Rough figures, taken from calculations and perturbed at random.

Approximate r²SCAN puts the transition level above valence band (-1/-3) for a vacancy of O next to interstitial H in HfO2 (Pca21) at about 4.37 eV.
Next is a titanium atom occupying an aluminum lattice site adjacent to a fluorine atom occupying an oxygen lattice site in α-aluminum oxide (R-3c, no. 167), where approximate PBE0 puts the transition level above valence band (0/-2) at about 7.9 eV.
This section concerns a germanium atom occupying a gallium lattice site adjacent to an iron atom occupying a gallium lattice site in beta-gallium(III) oxide, whose transition level above valence band (+1/0) in approximate HSE06 is about 3.18 eV.
Q: What is the approximate HSE06 transition level above valence band (+2/+1) for B on Si's site next to P on Si's site in HfSiO4 (I41/amd)? A: 0.2 eV.
The approximate HSE06 value of the transition level above valence band (+1/0) for a silicon atom occupying an aluminum lattice site adjacent to a carbon atom occupying an aluminum lattice site in alpha-aluminum oxide (R-3c, no. 167) is 4.33 eV.
The approximate r²SCAN functional places the transition level above valence band (+2/+1) for a molybdenum atom occupying an indium lattice site adjacent to a gallium atom occupying an indium lattice site in bixbyite indium(III) oxide (Ia-3, no. 206) at 1.69 eV.
Approximate HSE06 | a hydrogen interstitial defect adjacent to a vacancy on the oxygen sublattice in MgO (magnesia) (remark: the atom fills the vacancy) | transition level above valence band (+3/+1) | 0.96 eV
Approximate r²SCAN predicts the transition level above valence band (-1/-2) for Al on Ga's site next to Li on Ga's site in wurtzite GaN (P63mc) to be about 0.39 eV.
We consider a strontium atom occupying a lanthanum lattice site adjacent to a magnesium atom occupying an aluminum lattice site in rhombohedral LAO, for which the approximate r²SCAN transition level above valence band (0/-2) is about -0.1 eV.
System: an oxygen atom occupying a nitrogen lattice site adjacent to a carbon atom occupying a boron lattice site in zinc-blende boron nitride; functional: approximate PBE0; transition level above valence band (+2/+1): 2.4 eV.
The approximate HSE06 data give the transition level above valence band (+2/+1) for a beryllium interstitial defect adjacent to an aluminum atom occupying a gallium lattice site in GaN (gallium(III) nitride) (remark: at or just beyond a band edge in HSE06) as about 3.47 eV.
For a silicon atom occupying an aluminum lattice site adjacent to a calcium atom occupying an aluminum lattice site in corundum (aluminum oxide), the transition level above valence band (0/-2) at the approximate r²SCAN level of theory is 6.5 eV.
For the transition level above valence band (+2/+1) of Sc on Zr's site next to Ta on Zr's site in monoclinic ZrO2 (P21/c), approximate PBE0 yields 0.34 eV.
Our approximate HSE06 estimate of the transition level above valence band (0/-1) for Nb on W's site next to a vacancy of W in 2H-WSe2 (P63/mmc) is about 0.84 eV.
